Machine-learning estimates, not calculations

* I-43d Y2C3(100) on P4/mbm V3B2(100): ML-estimated r²SCAN+rVV10 work of separation 3.74 J/m2
* I-42m Cu2CdSnTe4(001) on I4/mcm Ba3TiS5(001): ML-estimated r²SCAN+rVV10 work of separation 0.72 J/m2